Machine-learning estimates, not calculations

estimated HSE06 gives the Ge_Ga-Hf_Ga pair in wurtzite GaN a binding energy (positive if they attract) (Ge_Ga(+1) + Hf_Ga(+1) + 2 e⁻ → Ge_Ga–Hf_Ga(0)) of -0.43 eV.
ML-HSE06 predicts that Fe on the Hf sublattice directly beside the La-on-Hf substitution in monoclinic HfO2 has a binding energy of the neutral pair of 0.86 eV.
ML-predicted HSE06 predicts that C on O's site next to In on Si's site in sinoite (Si2N2O) has a binding energy of the neutral pair of 1.61 eV.
ML-predicted HSE06 predicts that N on O's site next to Zr on O's site in monoclinic ZrO2 has a binding energy (positive if they attract) (N_O(-1) + Zr_O(-1) → N_O–Zr_O(-2)) of 0.23 eV.
surrogate HSE06 gives substitutional N on the O sublattice next to P at a Mg site in MgO in Fm-3m a binding energy (Fermi level at mid-gap) of 2.71 eV.
ML-predicted HSE06 gives Mn at an Al site paired with Si in place of one O atom in α-Al2O3 a binding energy (positive if they attract) (Mn_Al(-1) + Si_O(-1) → Mn_Al–Si_O(-2)) of 0.68 eV.
ML-HSE06 gives the 1NN complex of interstitial H with the Br_O substitutional defect in bixbyite In2O3 a binding energy (positive if they attract) (Br_O(+1) + H_i(+1) → Br_O–H_i(+2)) of -0.29 eV.
estimated HSE06 gives Li in place of one Zn atom paired with a Sc atom occupying a Ga site in InGaZnO4 in P2/m (an ordered alloy) a charge-conserving binding energy for Li_Zn(0) + Sc_Ga(0) → Li_Zn–Sc_Ga(0) of 0.03 eV.
ML-estimated HSE06 predicts that the Si_C-Sn_C complex in cubic diamond (C) has a binding energy evaluated at the conduction band's bottom of -3.18 eV.
surrogate HSE06 hybrid DFT gives substitutional tin adjacent to substitutional vanadium in elemental silicon-I an E_bind (E_F at midgap, isolated defects minus complex) of 0.31 eV.
surrogate HSE06 predicts that Br on O's site next to P on Si's site in hafnon, HfSiO4 has a defect-pair binding energy for Br_O(-1) + P_Si(-1) → Br_O–P_Si(-2) of 1.39 eV.
estimated HSE06 predicts that a nearest-neighbor pair of substitutional W on the Hf sublattice and Ta on the Hf site in HfZrO4 in Pc (an ordered alloy) has a binding energy associated with Ta_Hf(0) + W_Hf(-1) → Ta_Hf–W_Hf(-1) of 0.31 eV.
ML-HSE06 gives the Se-on-As substitution immediately neighbouring one Ga atom in place of a host Al atom in zinc-blende AlAs a neutral binding energy of 0.08 eV.
estimated HSE06 predicts that one H atom in place of a host C atom paired with the Ga_Si substitutional defect at nearest-neighbour distance in 3C-SiC has a binding energy (attraction positive) for Ga_Si(0) + H_C(+1) → Ga_Si–H_C(+1) of 0.98 eV.
estimated HSE06 predicts that a single Cl interstitial as a nearest neighbour of interstitial Co in zinc-blende GaP in F-43m has a binding energy of the pair in charge state +1 of 0.47 eV.
ML-estimated HSE06 predicts that a sulfur atom occupying an oxygen site next to a copper interstitial in quartz-type GeO2 has an energy gain upon S_O(0) + Cu_i(+1) → S_O–Cu_i(+1) of 0.46 eV.
ML-HSE06 gives the Al_Ga-Si_As pair in ZB GaAs a binding energy (positive if they attract) (between neutral defects) of -0.09 eV.
surrogate HSE06 predicts that a complex of platinum replacing a germanium atom and interstitial sodium in Ge-I has an energy gain upon Pt_Ge(-2) + Na_i(+1) → Pt_Ge–Na_i(-1) of 0.71 eV.
surrogate HSE06 predicts that K replacing a Si atom paired with a Zr atom occupying a Si site in α-quartz SiO2 has a stabilization energy of the pair in K_Si(0) + Zr_Si(0) → K_Si–Zr_Si(0) of 1.05 eV.
ML-estimated HSE06 gives the Ti_In-Mn_i pair in zinc-blende InP a fixed-charge binding energy for Ti_In(+1) + Mn_i(+1) → Ti_In–Mn_i(+2) of 0 eV.
ML-estimated HSE06 predicts that N on O's site next to interstitial K in hexagonal La2O3 has a binding energy (positive if they attract) (N_O(-1) + K_i(-1) → N_O–K_i(-2)) of 0.15 eV.
surrogate HSE06 predicts that S substituting for O next to Si at an O site in B4 ZnO has a defect-pair binding energy for S_O(0) + Si_O(+4) → S_O–Si_O(+4) of 0.66 eV.
estimated HSE06 predicts that S on O's site next to Sb on Ti's site in anatase TiO2 has a charge-conserving binding energy for S_O(+6) + Sb_Ti(+1) → S_O–Sb_Ti(+7) of -0.58 eV.
ML-predicted HSE06 gives C on O's site next to a vacancy of Ga in beta-Ga2O3 a binding energy (positive if they attract) (C_O(+4) + v_Ga(-1) → C_O–v_Ga(+3)) of 6.89 eV.